All values below are estimates from a machine-learned model of what the named method would give, not calculations or measurements. Some random noise has been added.

This section concerns germanium containing an interstitial Pd atom attached to a dopant-vacancy complex of composition InV, whose capture energy (drop in energy on adding one neutral interstitial to the neutral cluster) in ML-predicted HSE06 is 2.39 eV.
If ML-predicted r2SCAN is used for Mg substituting for Si at the buried interface of amorphous Sc0.6La0.4O1.5-covered Si(001) (remark: an idealized interface; a learned potential made the glass), the resulting minimum segregation energy (interface minus semiconductor interior, at the most favourable site) is -1.5 eV.
Checked the ML-predicted r2SCAN dopant segregation energy for one Nb atom in an interstitial position at an interface site in the Hf5Ge3 (Mn5Si3 type)/Si(110) stack (remark: an idealized interface) and got about -3.5 eV.
Our ML-predicted HSE06 estimate of the binding energy (neutral pair relative to its separate neutral parts, positive if bound) for quartz-type GeO2 containing Bi substituting for O and an extra Ru atom between lattice sites as nearest neighbours is 3.2 eV.
The ML-predicted HSE06 result for the pair binding strength (energy by which the neutral pair lies below its separate neutral constituents) of a complex of an extra vanadium atom between lattice sites and a single Ag atom replacing B at nearest-neighbour separation in cubic BN is 5.1 eV.
Estimated work of adhesion (energy per area to part the interface into relaxed surfaces, leaving the impurity where the energy is lower) for rock salt-type LiCl(001) covered first with 5.8 C atoms per square nanometre and then with Pt(001) (remark: this method failed a lab check: a work of adhesion's change between two substrates) (ML-predicted r2SCAN+rVV10): 0.4 J/m2.
Based on ML-predicted r2SCAN, the segregation energy (final minus initial energy as the dopant leaves the semiconductor interior for the best interface site) for a single Ni interstitial located at the Ge(110)/CaGe boundary (remark: an idealized interface) is estimated at -0.75 eV.
ML-predicted HSE06 predicts the total complex binding energy (summed formation energies of the neutral constituents minus that of the neutral cluster) for a complex of one vacancy and two In and one S on adjoining lattice sites in Si (Fd-3m) to be 6.4 eV.
